# Properties predicted by machine learning

With ML-HSE06 on a learned potential's paths, we obtain for V_O migration in calcium oxide (CaO) (space group Fm-3m, cubic) (ion charge: -2, path: the easiest) a migration barrier E_m of 1.95 eV.
Calculations on La migration by the vacancy mechanism in La6WO12 (space group R-3) (charge: 3, path: the easiest) with ML-r2SCAN on a learned potential's paths yield a migration barrier E_m of 2.22 eV.
With ML-r2SCAN on a learned potential's paths, we obtain for V_Mg migration in magnesium zinc silver germanide (Mg11Zn3Ag3Ge2) (space group P2_1/c, monoclinic) (path: the easiest) a migration barrier E_m of 0.51 eV.
With ML-r2SCAN on a learned potential's paths, we obtain for Si migration by the interstitial mechanism in HfV6Si2Ge2 (space group Cmcm) (path: the easiest) a migration barrier E_m of 1.29 eV.